ML estimates for materials that may not exist (not first-principles results):

| crystal | symmetry | case | functional | defect formation enthalpy ΔHf [eV] |
|---|---|---|---|---|
| rhombohedral AlInTl2F6 | R-3, no. 148 | neutral vacant aluminum site, Al-rich chemical potentials | ML-r²SCAN | 8.78 |